NbP(001) (I41md)/InGaP2(100) (P-4m2) [zincblende (110)] interface by ML-r2SCAN+rVV10 (remark: this method failed a lab check) -> separation work 2.90 J m-2
GeO2(10-10) (P3121)/Ca2SnO4(101) (Pbam) interface, lattice match 2 by ML-r2SCAN+rVV10 (remark: this method failed a lab check) -> separation work 2.18 J m-2
Ti2O(10-10) (P-3m1)/Ta2Ni(110) (I4/mcm) interface by ML-r2SCAN+rVV10 (remark: this method failed a lab check) -> separation work 5.01 J m-2
I4/mmm Ba2ZnN2(001) on C2/c ZnSiO3(100) by ML-r2SCAN+rVV10 (remark: this method failed a lab check) -> separation work 2.12 J m-2
YCu5(0001) (P6/mmm)/GeO2(110) (P42/mnm) interface by ML-r2SCAN+rVV10 (remark: this method failed a lab check) -> separation work 2.21 J m-2
PtIn2(111) (Fm-3m)/Sm2O2Te(103) (I4/mmm) interface by ML-r2SCAN+rVV10 (remark: this method failed a lab check) -> separation work 0.84 J m-2
ZnS(100) (F-43m)/KP3(110) (I4/mcm) interface by ML-r2SCAN+rVV10 (remark: this method failed a lab check) -> separation work 0.51 J m-2
Fm-3m TiN(100) on Pnma GdGaO3(110) by ML-r2SCAN+rVV10 (remark: this method failed a lab check) -> separation work 1.51 J m-2
Mo3Ga(100) (Pm-3n)/Nb3Se4(10-10) (P63/m) interface by ML-r2SCAN+rVV10 (remark: this method failed a lab check) -> separation work 2.26 J m-2
P-3m1 ThCu2P2(0001) on Pm-3m ScF3(100) by ML-r2SCAN+rVV10 (remark: this method failed a lab check) -> separation work 0.31 J m-2
ZrO2(001) (P42/nmc)/Cu2CdGeSe4(001) (I-42m) interface by ML-r2SCAN+rVV10 (remark: this method failed a lab check) -> separation work 0.43 J m-2
ErSb(100) (Fm-3m)/SrS2(001) (I4/mcm) interface by ML-r2SCAN+rVV10 (remark: this method failed a lab check) -> separation work 1.15 J m-2
Sr4P2O(001) (I4/mmm)/Y2O3(110) (Ia-3) interface by ML-r2SCAN+rVV10 (remark: this method failed a lab check) -> separation work 1.16 J m-2
FeRh(100) (Pm-3m)/Cu(111) (Fm-3m) interface by ML-r2SCAN+rVV10 (remark: this method failed a lab check) -> separation work 3.55 J m-2
I4/mcm CuAl2(101) on Fd-3m Si(100), fit 2 by ML-r2SCAN+rVV10 (remark: this method failed a lab check) -> separation work 2.13 J m-2
LiH(100) (Fm-3m)/CaCl2(100) (Pnnm) interface by ML-r2SCAN+rVV10 (remark: this method failed a lab check) -> separation work 0.14 J m-2
NbGe2(0001) (P6222)/AuSn(0001) (P63/mmc) interface by ML-r2SCAN+rVV10 (remark: this method failed a lab check) -> separation work 2.18 J m-2
Nb2GaC(0001) (P63/mmc)/Mg2Si(111) (Fm-3m) interface by ML-r2SCAN+rVV10 (remark: this method failed a lab check) -> separation work 2.34 J m-2
TiSe2(0001) (P-3m1)/IrSi(101) (Pnma) interface, lattice match 2 by ML-r2SCAN+rVV10 (remark: this method failed a lab check) -> separation work 0.95 J m-2
CdF2(111) (Fm-3m)/ZnRh2O4(100) (Fd-3m) interface by ML-r2SCAN+rVV10 (remark: this method failed a lab check) -> separation work 1.48 J m-2
CrGeTe3(0001) (R-3)/CaF2(111) (Fm-3m) interface by ML-r2SCAN+rVV10 (remark: this method failed a lab check) -> separation work 0.25 J m-2
Pnma GeSe(100) on C2/c YNbO4(22-1) by ML-r2SCAN+rVV10 (remark: this method failed a lab check) -> separation work 0.55 J m-2
P63/mmc WSe2(0001) on P6/mmm AlB2(0001) by ML-r2SCAN+rVV10 (remark: this method failed a lab check) -> separation work 0.41 J m-2
Fm-3m Ir(100) on I-42m Cu2CdSnS4(001) by ML-r2SCAN+rVV10 (remark: this method failed a lab check) -> separation work 2.22 J m-2
LaZn(110) (Pm-3m)/Si(110) (Fd-3m) interface, lattice match 2 by ML-r2SCAN+rVV10 (remark: this method failed a lab check) -> separation work 2.65 J m-2
Fddd TiGe2(111) on Cmc21 Y3GaO6(110) by ML-r2SCAN+rVV10 (remark: this method failed a lab check) -> separation work 0.91 J m-2
Fd-3m TiW(111) [bcc (111)] on F-43m SiC(110) by ML-r2SCAN+rVV10 (remark: this method failed a lab check) -> separation work 4.35 J m-2
TiO2(100) (P42/mnm)/SrHBr(001) (P4/nmm) interface by ML-r2SCAN+rVV10 (remark: this method failed a lab check) -> separation work 0.23 J m-2
SrAs(10-10) (P-62m)/Sr2ZnN2(001) (I4/mmm) interface by ML-r2SCAN+rVV10 (remark: this method failed a lab check) -> separation work 1.04 J m-2
Ta(100) (Im-3m)/ZrGe2(010) (Cmcm) interface by ML-r2SCAN+rVV10 (remark: this method failed a lab check) -> separation work 4.28 J m-2
P42/mnm GeO2(100) on Cmcm Ta3N5(001) by ML-r2SCAN+rVV10 (remark: this method failed a lab check) -> separation work 0.78 J m-2
NaMgAs(001) (P4/nmm)/CuInS2(103) (I-42d) interface by ML-r2SCAN+rVV10 (remark: this method failed a lab check) -> separation work 0.65 J m-2